A fitted model's guesses for known or invented materials (not calculations).

CaLuTaO₅ [C2]
functional: ML-HSE06
predicted band gap Eg: 5.5 eV

Mg₅(BO₃)₃F [Pnma], sulfur incorporated on the fluorine sublattice (SF)
functional: ML-r2SCAN with HSE06 band edges
remark: further charges may be stable
(0/-) defect level above the top of the valence band: 2.8 eV

In0.3125Ga0.6875As0.6875Sb0.3125/In0.8125Al0.0625Ga0.125As on InP(110)
functional: ML-HSE06+SOC
remark: this method failed a lab check
Ev(In₀.₃₁₂₅Ga₀.₆₈₇₅As₀.₆₈₇₅Sb₀.₃₁₂₅) - Ev(In₀.₈₁₂₅Al₀.₀₆₂₅Ga₀.₁₂₅As): 0.3 eV

Mg3Hg9Sb8 [P21/c], Sb vacancy
functional: ML-DD-RSH-CAM
remark: further charges may be stable
(0/-) defect level above the top of the valence band: 0.1 eV

AgCd2InSe4 [I-42m], Tm on Cd's site
functional: ML-r2SCAN+rVV10 with HSE06 band edges
remark: further charges may be stable; 4f levels left out
(+/0) defect level above the top of the valence band: 1.2 eV

amorphous B₂₆Co₄₂Fe₁₉Hf₁₃
functional: ML-r2SCAN
remark: a learned potential made the glass
mass per unit volume: 9.4 g/cc

amorphous Al₂O₃-ZrO₂-MgO (31.6 mol% Al₂O₃ and 17.1 mol% MgO, balance ZrO₂)
functional: ML-r2SCAN+rVV10
remark: a learned potential made the glass
formation energy: -3.4 eV atom⁻¹

crystalline Zr₃NbN₄ gate on HfSiO₄
functional: ML-r2SCAN
remark: a learned potential made the glass
ideal work of separation with unrelaxed surfaces: 1.4 J m⁻²